Approximate values from a learned model

With ML-r²SCAN, we obtain for the (111) facet of HgTm₂Te₄ (space group P2/m, no. 10) (remark: 4f levels left out) an ionization potential of 5.33 eV.
With ML-r²SCAN, we obtain for a Ni₂Ge/ZnO (0001) stack an interface energy per unit area of 1.42 J m-2.
Calculations on amorphous Mg49Bi25Cr26 oxide with ML-r²SCAN (remark: a learned potential made the glass) yield a static dielectric constant of 15.8.
Calculations on LaInO (space group R-3m, no. 166) with ML-r²SCAN yield a formation energy of -2.20 eV per atom.
Calculations on hexagonal LiO (0001) covered by D022 NbGa₃ (101) with ML-r²SCAN+rVV10 with HSE06 band edges (remark: this method failed a lab check) yield a Schottky barrier to the conduction band of 2.93 eV.
With an ML model of the study of adsorption in HSE06+D4 (starting from r²SCAN's structures), we obtain for the (001) facet of LaRh₂B₂N (space group I4/mmm, no. 139) a CO adsorption energy (HSE06+D4) of -1.64 eV.
Calculations on P4/nmm Bi2OS2(001) on Pnma BaCO3(100), fit 2 with ML-r²SCAN+rVV10 with HSE06 band edges yield a VBM of Bi₂OS₂ relative to BaCO₃ of 1.80 eV.
Calculations on ZnCoO₂ (space group P3m1, no. 156) with ML-r²SCAN+U yield an electronic contribution to the dielectric constant of 4.58.
With ML-r²SCAN with HSE06 band edges, we obtain for a Zr₂Ga/InP (001) stack (remark: this method failed a lab check) a Schottky barrier to the conduction band of 0.29 eV.
With ML-r²SCAN, we obtain for ScNbO₄ (scandium orthoniobate) (space group P2₁2₁2, no. 18) a m_h of 3.8 mₑ.
With ML-r²SCAN, we obtain for K₂Zn₂Ge₃O₉ (space group P1, no. 1) (remark: without LO-TO splitting) a top zone-centre optical mode of 857 1/cm.
Calculations on an AuIn₂/InAlAs₂ (001) stack with ML-r²SCAN with HSE06 band edges (remark: this method failed a lab check) yield a Schottky barrier to the conduction band of 0.71 eV.